Ba4N2HCl (#166), at 300 K
functional: ML-DFT-r2SCAN
median lifetime of heat-carrying phonons: 3.46 ps

LaMgAgP2 (#156), at 300 K
functional: ML-DFT-r2SCAN
median lifetime of heat-carrying phonons: 10.5 ps

InF3 (indium fluoride) (#167), at 300 K
functional: ML-DFT-r2SCAN
median lifetime of heat-carrying phonons: 4.8 ps

Mg2As2S6 (#148), at 300 K
functional: ML-r2SCAN+rVV10
median lifetime of heat-carrying phonons: 15.3 ps

mullite-type NdMn2O5, at 300 K
functional: ML-r2SCAN+U
median lifetime of heat-carrying phonons: 25.1 ps

Pr3Au3As4 (I-43d), at 300 K
functional: ML-r2SCAN+rVV10
median lifetime of heat-carrying phonons: 18.0 ps

ZrIrCuSn (F-43m), at 300 K
functional: ML-DFT-r2SCAN
median lifetime of heat-carrying phonons: 2.22 ps

Ca2ZnN2 (#139), at 300 K
functional: ML-DFT-r2SCAN
median lifetime of heat-carrying phonons: 8.4 ps